A fitted model's guesses:

Calculations on trigonal InVO3 (space group P-31m) with ML-r2SCAN yield an ionic dielectric constant of 9.8.